Estimated by a model fitted to DFT

monoclinic HfO2, 1NN complex of a single Na interstitial with N substituting for O / ML-estimated HSE06 (remark: shallow levels aren't counted) / location of ε(+6/+5) above the valence band edge 0.5 eV